Estimated by a model fitted to DFT

m-HfO2, Ta-on-Hf substitution and Se occupying one O site side by side
functional: surrogate HSE06
remark: shallow levels aren't counted
energy of the +5/+3 transition above the valence band top: 0.94 eV

wurtzite AlN, Li on Al's site next to Mn on Al's site
functional: estimated HSE06
remark: shallow levels aren't counted
-2/-3 charge-state transition energy above the VBM: 3.7 eV

wurtzite GaN, nearest-neighbor pair of a Sr atom occupying a Ga site and a Ca_Ga substitution
functional: ML-estimated HSE06
remark: shallow levels aren't counted
transition level above valence band (-1/-2): 1.31 eV

C in Fd-3m, Mn atom at an interstitial site beside a Co_i interstitial
functional: ML-estimated HSE06
remark: shallow levels aren't counted
energy of the +1/0 transition above the valence band top: 3.43 eV

InGaZnO4 in P2/m, Al on Zn's site next to As on Zn's site, an ordered alloy
functional: ML-predicted HSE06
remark: shallow levels aren't counted
ε(+3/+2) − E_V: 1.44 eV

bixbyite Y2O3, Be at an Y site next to interstitial N
functional: ML-estimated HSE06
remark: shallow levels aren't counted
thermodynamic charge transition level (-1/-2) from the valence band: 3.17 eV

diamond cubic Si in Fd-3m, Bi on Si's site next to interstitial Li
functional: ML-predicted HSE06
remark: shallow levels aren't counted
transition level above valence band (+1/0): 0.94 eV

bulk 2H-WS2, Ca replacing a W atom paired with In at a W site
functional: ML-predicted HSE06
remark: shallow levels aren't counted
energy of the -1/-2 transition above the valence band top: 0.65 eV

monoclinic ZrO2, complex of tantalum on the zirconium site and titanium on the zirconium site
functional: estimated HSE06
remark: shallow levels aren't counted
location of ε(+2/+1) above the valence band edge: 0.21 eV

ZnO (zinc oxide), pair made of lithium in an interstitial position and vanadium in an interstitial position
functional: surrogate hybrid DFT (HSE06)
remark: shallow levels aren't counted
ε(+3/+2) − E_v: 1.42 eV

hexagonal La2O3, S at a site normally held by O as a nearest neighbour of the Cr_i defect
functional: ML-estimated HSE06
remark: shallow levels aren't counted
transition level above valence band (+3/+2): 1.88 eV

orthorhombic Si2N2O, missing O atom beside Ti at a Si site
functional: estimated HSE06
remark: shallow levels aren't counted
transition level above valence band (0/-1): 4.02 eV

zinc-blende GaSb in F-43m, substitutional lanthanum on the gallium sublattice beside potassium on the gallium site
functional: ML-predicted HSE06
remark: shallow levels aren't counted
-1/-2 charge-state transition energy above the VBM: 0.32 eV

germanium, extra, interstitial Li atom paired with interstitial Li
functional: surrogate HSE06
remark: shallow levels aren't counted
transition level above valence band (+2/0): 0.63 eV

rutile GeO2, interstitial Li atom directly beside P occupying one Ge site
functional: ML-estimated HSE06
remark: shallow levels aren't counted
+2/0 level relative to the VBM: 3.04 eV

tetragonal SrTiO3 in I4/mcm, single Sn atom replacing Ti as a nearest neighbour of the P-on-O substitution
functional: ML-estimated HSE06
remark: shallow levels aren't counted
+7/+5 ionization level above the VBM: 0.99 eV

alpha-quartz SiO2 in P3221, nearest-neighbor pair of an extra, interstitial Cr atom and Mg on the Si site
functional: surrogate HSE06
remark: shallow levels aren't counted
-1/-2 level relative to the VBM: 7.19 eV

alpha-Al2O3 in R-3c, 1NN complex of the Hf_Al substitutional defect with one Ag atom in place of a host Al atom
functional: ML-predicted HSE06
remark: shallow levels aren't counted
thermodynamic charge transition level (+1/0) from the valence band: 0.91 eV

HfZrO4 in Pc, substitutional Na on the Zr site and the Ga_Hf substitutional defect on neighbouring sites, an ordered alloy
functional: surrogate HSE06
remark: shallow levels aren't counted
ε(0/-1) above the valence band maximum: 1.03 eV

bixbyite In2O3 in Ia-3, Al on In's site next to Sr on In's site
functional: ML-HSE06
remark: shallow levels aren't counted
transition level above valence band (0/-1): 1.01 eV

rutile SnO2, Ca_Sn substitutional defect with an interstitial F atom as its nearest neighbour
functional: surrogate HSE06
remark: shallow levels aren't counted
ε(-2/-3) − E_V: 2.2 eV

rutile TiO2 in P42/mnm, K on Ti's site next to a vacancy of O
functional: ML-predicted HSE06
remark: shallow levels aren't counted
ε(+1/-1) − E_V: 1.18 eV

zinc-blende CdTe in F-43m, vacancy of Te next to interstitial Mn
functional: ML-estimated HSE06
remark: shallow levels aren't counted
location of ε(+1/0) above the valence band edge: 1.3 eV

zinc-blende ZnSe, Mg on Zn's site next to interstitial Se
functional: ML-estimated HSE06
remark: shallow levels aren't counted
ε(+1/0) − E_V: 0.37 eV

4H-SiC in P63mc, complex of S at a site normally held by C and substitutional Sb on the Si site at nearest-neighbour separation
functional: estimated HSE06
remark: shallow levels aren't counted
location of ε(+3/+2) above the valence band edge: 1.51 eV

β-Ga2O3, B_Ga-K_Ga complex
functional: estimated HSE06
remark: shallow levels aren't counted
position of the +2/+1 level above the VBM: 0.4 eV

periclase (MgO), 1NN complex of a single B atom replacing Mg with the Zr-on-Mg substitution
functional: ML-predicted HSE06
remark: shallow levels aren't counted
0/-1 level relative to the VBM: 5.93 eV

HfSiO4 in I41/amd, N on O's site next to Ta on Si's site
functional: surrogate HSE06
remark: shallow levels aren't counted
+1/0 ionization level above the VBM: 1.88 eV

zinc-blende InP, As on In's site next to interstitial Cl
functional: surrogate HSE06
remark: shallow levels aren't counted
transition level above valence band (+3/+1): 0.03 eV

h-BN in P63/mmc, nearest-neighbor pair of a B vacancy and a Mn atom occupying a B site
functional: estimated HSE06
remark: shallow levels aren't counted
E(-2/-3) − E_VBM: 4.81 eV

rhombohedral perovskite LaAlO3, Ca on La's site next to Sb on La's site
functional: ML-estimated HSE06
remark: shallow levels aren't counted
ε(+2/+1) − E_V: 0.13 eV